Rough figures, taken from calculations and perturbed at random

ferroelectric orthorhombic HfO2, La on Hf's site next to Y on Hf's site
functional: approximate HSE06
remark: the host may rearrange around La_Hf–Y_Hf(+1); the host may rearrange around La_Hf(+1)
reaction energy gain for La_Hf(+1) + Y_Hf(0) → La_Hf–Y_Hf(+1): 0.39 eV

wurtzite GaN (P63mc), B_Ga substitution next to scandium on the gallium site
functional: approximate HSE06
complex binding energy for total charge +1: 0.49 eV

α-Al2O3, Sn atom at an interstitial site [0]
functional: approximate r2SCAN
remark: In r2SCAN a form with the displaced host atom further from the guest, or the host further rearranged, lies up to 0.4 eV below the lowest compact form
long-range migration barrier (in all three dimensions): 2.26 eV